| Crystal | Space group | Case | Method | Work function [eV] |
|---|---|---|---|---|
| In5Sb5Pd6Ru4 | P4/m, no. 83 | (2 1 0) slab | ML-DFT-r2SCAN | 4.5 |
| Hf6InO2 | P-31m | (0001) surface | ML-DFT-r2SCAN | 4.2 |
| Ti3Ga2B4 | P-6m2, no. 187 | (0001) slab | ML-DFT-r2SCAN | 4.3 |
| ordered RuI1.5Cl1.5 | P31, no. 144 | (0001) slab | ML-r²SCAN+rVV10 | 5.7 |